These calculated values have been blurred a little, so none is exact

We ran approximate HSE06 on the interstitial Fe atom in charge state +2 in GeO2 (α-quartz, unpaired electrons: 4) and found that its long-range migration barrier (along [0 0 1]) is 0.58 eV.
When Ga migration by the vacancy mechanism in TiO2 (P42/mnm) (rutile, on Ti's site, paired with a vacancy of Ti, charge -5) is calculated with approximate HSE06 (remark: The guest and the vacancy have formal charges of one sign, so they may repel, and be kept together only by the definition), the diffusion barrier (within the (0 0 1) plane) is 1.38 eV.
We ran approximate r2SCAN on migration of interstitial sulfur in SiGe (F-43m) (ordered zinc-blende, charge 0) (remark: The program warned of excitonic_instability at the lowest form or on the highest hop, so an electronic state may not be the lowest; At the highest saddle the closed shell isn't the lowest electronic state) and found that its energy barrier for diffusion (excluding formation) (in all three dimensions) is 1.37 eV.
When interstitially diffusing In carrying total charge +1 in C (diamond-cubic) is calculated with approximate r2SCAN (remark: In r2SCAN a form with the displaced host atom further from the guest, or the host further rearranged, lies up to 0.6 eV below the lowest compact form; At the highest saddle the closed shell isn't the lowest electronic state; If the spin changes on the way, to 2 unpaired electrons, the barrier in r2SCAN could be as low as 4.68 eV; If the spin changes on the way, to 2 unpaired electrons, the barrier in HSE06 could be as low as 4.81 eV), the migration barrier (in all three dimensions) is 4.96 eV.
We ran approximate HSE06 on Ge migration by the vacancy mechanism in Si (Fd-3m) (diamond-cubic, on Si's site, paired with a vacancy of Si, charge 0) and found that its rate-limiting migration barrier (in all three dimensions) is 0.9 eV.
We ran approximate r2SCAN on the interstitial F atom in charge state -1 in bulk 2H-WSe2 (remark: r2SCAN's barrier changed by -0.10 eV from the smaller supercell to the larger, so it may not be converged in the cell's size) and found that its migration barrier (within the (0 0 1) plane) is 1.06 eV.
We ran approximate r2SCAN on C interstitial [+4] in Al2O3 (R-3c) (corundum) (remark: r2SCAN's barrier changed by +0.65 eV from the smaller supercell to the larger, so it may not be converged in the cell's size) and found that its diffusion barrier (in all three dimensions) is 3.91 eV.
We ran approximate HSE06 on Si interstitial with charge 0 in GaSb (F-43m) (zinc-blende) and found that its long-range migration barrier (in all three dimensions) is 0.36 eV.
We ran approximate r2SCAN on the interstitial Sn atom [0] in 4H-SiC (remark: r2SCAN's barrier changed by +0.55 eV from the smaller supercell to the larger, so it may not be converged in the cell's size) and found that its kinetic barrier to long-range diffusion (within the (0 0 1) plane) is 2.82 eV.
We ran approximate r2SCAN on the +1 state of the Sb_As–V_As complex in zinc-blende AlAs (remark: The lowest form's or the saddle's largest moves, in the smaller cell and then in HSE06, add up to over 0.8 Å, so HSE06's value is less sure) and found that its kinetic barrier to long-range diffusion (in all three dimensions) is 2.48 eV.
We ran approximate r2SCAN on the +2 state of mobile interstitial Ni in In2O3 (bixbyite, unpaired electrons: 2) and found that its migration barrier (in all three dimensions) is 1.12 eV.
When Br migration by the interstitial mechanism in Y3Al5O12 (Ia-3d) (garnet, charge +1) is calculated with approximate r2SCAN, the hopping barrier for long-range diffusion (in all three dimensions) is 1.09 eV.